zinc aluminate (ZnAl2O4) (Fd-3m, cubic), Na_Zn center, growth conditions giving the lowest defect formation energy by ML-r²SCAN with HSE06 band edges (remark: further charges may be stable) => defect formation enthalpy with the Fermi energy at midgap 0.99 eV
Y3ONS2 (C2/m), Mg on Y's site by ML-r²SCAN with HSE06 band edges (remark: further charges may be stable) => (−/0) thermodynamic transition level above the valence band edge 0.77 eV
Gd1 Si1 Te3 (R-3, rhombohedral) by ML-DFT (r2SCAN) => electron effective mass 0.86 mₑ
ordered K0.2Na0.8I (Immm, orthorhombic) by ML-r²SCAN+rVV10 => hole eff. mass 1.63 mₑ